Machine-learning estimates, not calculations

{"formula": "BaCu4S3(010) [Cmcm]/SrZnF4(112) [I4_1/a] interface", "xc": "ML-r2SCAN+rVV10", "interfacial work of separation [J m⁻²]": 0.56}
{"formula": "Fd-3m ZrW2(111) on R-3m TlBiTe2(01-12)", "xc": "ML-r2SCAN+rVV10", "remark": "this method failed a lab check: work of separation", "interfacial work of separation [J m⁻²]": 2.48}
{"formula": "RuAl(110) on NiGe(111) (MnP structure)", "xc": "ML-r2SCAN+rVV10", "remark": "this method has passed no lab check, and failed one on pairs that react", "interfacial work of separation [J m⁻²]": 3.7}
{"formula": "Ca(111) [Fm-3m]/Ta5B6(010) [Cmmm] interface", "xc": "ML-r2SCAN+rVV10", "interfacial work of separation [J m⁻²]": 3.04}
{"formula": "In(110) [I4/mmm]/Ge3N4(10-10) [P31c] interface", "xc": "ML-r2SCAN+rVV10", "remark": "this method failed a lab check: work of separation", "interfacial work of separation [J m⁻²]": 2.1}
{"formula": "LiZn(111) [Fd-3m]/Ag(110) [Fm-3m] interface", "xc": "ML-r2SCAN+rVV10", "interfacial work of separation [J m⁻²]": 1.82}
{"formula": "BaPdS2(110) [Cmcm]/SrN6(001) [Fddd] interface", "xc": "ML-r2SCAN+rVV10", "interfacial work of separation [J m⁻²]": 0.33}
{"formula": "Ce(111) on Ti-terminated PbTiO3(100)", "xc": "ML-r2SCAN+rVV10", "remark": "this method failed a lab check: a work of adhesion's change between two substrates", "interfacial work of separation [J m⁻²]": 2.44}
{"formula": "Zr5Al3C(10-10) [P6_3/mcm]/Ti(10-11) [P6_3/mmc] interface", "xc": "ML-r2SCAN+rVV10", "interfacial work of separation [J m⁻²]": 3.76}
{"formula": "RbCl(110) [Fm-3m]/NdScO3(100) [Pnma] interface", "xc": "ML-r2SCAN+rVV10", "interfacial work of separation [J m⁻²]": 0.55}
{"formula": "LiTl(110) [Pm-3m]/ZnGeAs2(110) [I-42d] interface", "xc": "ML-r2SCAN+rVV10", "remark": "this method failed a lab check: work of separation", "interfacial work of separation [J m⁻²]": 1.04}
{"formula": "GaP(110) [F-43m]/TlBr(100) [Pm-3m] interface", "xc": "ML-r2SCAN+rVV10", "interfacial work of separation [J m⁻²]": 0.44}